Q: What does ML-DFT-r2SCAN give for GeLu4S2Si in I-4m2?
A: The permittivity at 633 nm (ε1) is 5.3.

Q: What does ML-DFT-r2SCAN give for Ir6Au5Sn in Immm?
A: The permittivity at 633 nm (ε1) is -10.6.

Task: estimate the ML-DFT-r2SCAN result for HfTi2Al18Rh9W6 in Cmmm.
Answer: permittivity at 633 nm (ε1) 1.4

Q: What does ML-DFT-r2SCAN give for FeAg3 in P2/m?
A: The permittivity at 633 nm (ε1) is -14.2.

Q: What does ML-DFT-r2SCAN give for MnSi2Ti in Fm-3m?
A: The permittivity at 633 nm (ε1) is 6.2.

Task: estimate the ML-DFT-r2SCAN result for Ag9Ga2As in P4/mmm.
Answer: permittivity at 633 nm (ε1) -17.4

Q: What does ML-DFT-r2SCAN give for SbCoRuIr in Pmmm?
A: The permittivity at 633 nm (ε1) is 6.3.

Task: estimate the ML-DFT-r2SCAN result for Pd6SnBi2 in I4mm.
Answer: permittivity at 633 nm (ε1) -13.2

Task: estimate the ML-DFT-r2SCAN result for Y3Mg3PtGe2 in P-62m.
Answer: permittivity at 633 nm (ε1) 5.8

Task: estimate the ML-DFT-r2SCAN result for Al3CoIr2 in P4/mmm.
Answer: permittivity at 633 nm (ε1) 2.2

Q: What does ML-DFT-r2SCAN give for Au2Ge2Ru in P4/mbm?
A: The permittivity at 633 nm (ε1) is 5.1.

Q: What does ML-r2SCAN+rVV10 give for Ba3La6Pd6Sb12Zn4 in P-6m2?
A: The permittivity at 633 nm (ε1) is 9.4.